Machine-learning estimates:

With ML-HSE06, we obtain for the (10-11) surface of Mg6Ti3V2SnO18 (#162) (from the bulk band edges) an ionization potential of 6.29 eV.

Calculations on the (10-11) surface of VTcWO5 (#147) (from the bulk band edges) with ML-HSE06 yield an ionization potential of 4.92 eV.

Calculations on the (11-20) surface of RhF3 (#167) (from the bulk band edges) with ML-r2SCAN+U yield an ionization potential of 8.14 eV.

With ML-HSE06, we obtain for the (110) surface of MgZnSe2 (Pmn21) (from the bulk band edges) an ionization potential of 6.58 eV.

With ML-r2SCAN+U, we obtain for the (102) surface of TiV3Pb3F18 (#57) (from the bulk band edges) an ionization potential of 5.64 eV.

Calculations on the (10-1) surface of Nb2VAs3O12 (#4) (from the bulk band edges) with ML-r2SCAN yield an ionization potential of 6.32 eV.

With ML-HSE06, we obtain for the (100) surface of C9H9N3O4 (#2) (from the bulk band edges) an ionization potential of 6.32 eV.

Calculations on the (10-14) surface of SrB2S4 (R-3c) (from the bulk band edges) with ML-HSE06 yield an ionization potential of 7.04 eV.

With ML-HSE06, we obtain for the (010) surface of ordered Hg0.5Cd0.5S (#8) (from the bulk band edges) an ionization potential of 6.38 eV.

Calculations on the (102) surface of RbEuSb (#129) (from the bulk band edges) with ML-r2SCAN+rVV10 yield an ionization potential of 2.28 eV.

Calculations on the (100) surface of CrSe3 (#14) (from the bulk band edges) with ML-HSE06 yield an ionization potential of 5.61 eV.

Calculations on the (0001) surface of Zn3TiO5 (#194) (from the bulk band edges) with ML-r2SCAN yield an ionization potential of 5.96 eV.

Calculations on the (110) surface of ordered CdTe0.5S0.5 (#122) (from the bulk band edges) with ML-r2SCAN+rVV10 yield an ionization potential of 5.80 eV.

With ML-HSE06, we obtain for the (001) surface of Hf2Pt2InSb (#122) (from the bulk band edges) an ionization potential of 4.70 eV.

With ML-HSE06, we obtain for the (0001) surface of PbAs2Se4 (#166) (from the bulk band edges) an ionization potential of 5.45 eV.

Calculations on the (11-1) surface of Y3ScF12 (#12) (from the bulk band edges) with ML-r2SCAN+U yield an ionization potential of 9.91 eV.

Calculations on the (301) surface of Li2BeGeS4 (I-4) (from the bulk band edges) with ML-r2SCAN+rVV10 yield an ionization potential of 6.70 eV.

Calculations on the (0001) surface of Cd3Ga3SbSi2O14 (#150) (from the bulk band edges) with ML-r2SCAN yield an ionization potential of 7.36 eV.

With ML-r2SCAN, we obtain for the (112) surface of Cd3AlAs3 (#62) (from the bulk band edges) an ionization potential of 4.80 eV.

Calculations on the (100) surface of Ba23SnMo8O48 (#1) (from the bulk band edges) with ML-HSE06 yield an ionization potential of 4.02 eV.

Calculations on the (331) surface of Tl6TaVS8 (#215) (from the bulk band edges) with ML-r2SCAN+rVV10 yield an ionization potential of 5.54 eV.

With ML-HSE06, we obtain for the (010) surface of FeVSe2 (Pbam) (from the bulk band edges) an ionization potential of 5.64 eV.

With ML-HSE06, we obtain for the (30-2) surface of TlAgIrF6 (#5) (from the bulk band edges) an ionization potential of 7.25 eV.

Calculations on the (001) surface of Mn11As4Te5 (#67) (from the bulk band edges) with ML-HSE06 yield an ionization potential of 5.52 eV.